compound	method	remark	static dielectric constant ε0
melt-quenched amorphous Al–P–Si–O (25.3 at.% Al, 8.3 at.% P, 2.5 at.% Si and 63.8 at.% O)	ML-r2SCAN	a learned potential made the glass	6.42
melt-quenched amorphous La–Ta–Ti–O (22.1 at.% La, 8.5 at.% Ta, 5 at.% Ti and 64.4 at.% O)	ML-r2SCAN	a learned potential made the glass	23.4